These notes report only estimates from a machine-learned model of what the named methods would give, not calculations or measurements. Some random noise has been added.

With the ML-estimated HSE functional, the binding energy (positive if they attract) (between neutral defects) for Cd on Si's site next to interstitial Fe in zinc-blende SiGe (F-43m, an ordered alloy) works out to about 1.56 eV.
Turning to Cr_Ge–Sc_Ge in zinc blende Si₀.₅Ge₀.₅ (F4̄3m, ordered mixed crystal), the ML-estimated HSE binding energy of the complex (energy cost of separating the pair) for neutral pair from neutral constituents amounts to 0.9 eV.
For a vacancy whose nearest neighbours include two B and two As in diamond cubic Si, the total complex binding energy (summed formation energies of the neutral constituents minus that of the neutral cluster) at the ML-estimated HSE level of theory is about 5.1 eV.
Result for Ta on Ge's site next to interstitial Na in diamond-cubic Ge (Fd-3m), ML-estimated HSE level, complex binding energy for neutral defects (energy released on pairing): about 0.6 eV.
Based on ML-estimated r2SCAN+rVV10, the interfacial work of separation (both surfaces relaxed, impurity retained by the one that binds it more strongly) for the Au(111)/YVO4(100) boundary decorated with 9.0 atoms of carbon per square nanometre (remark: this method failed a lab check: a work of adhesion's change between two substrates) is estimated at 0.5 J/m².
Method: ML-estimated r²SCAN; property: separation energy per unit area (after relaxation, impurity kept on the side that minimizes the energy); structure: the interface between Ag(111) and α-cristobalite-structured SiO2(001) containing a sheet density of 2.8e14 chlorine atoms per cm² (remark: not checked against measurements); value: 1.3 J/m².
Evaluating the total neutral-cluster binding energy for the vacancy-dopant cluster Mg3CV in diamond cubic Si (Fd-3m) with ML-estimated HSE gives 4.3 eV.
Result for an interface holding 1.1e15 fluorine atoms per square centimetre between Rh(111) and PtCoO2(11-20) (remark: not checked against measurements), ML-estimated r²SCAN level, work of separation (relaxed, with the impurity staying on whichever surface gives the lower energy): 1.66 J/m².
ML-estimated HSE predicts the binding energy E_b (isolated defects minus complex) for neutral defects for an antimony–ruthenium defect pair (Sb_Si–Ru_i) in zinc-blende Si0.5Ge0.5 (compositionally ordered alloy) to be about 0.3 eV.
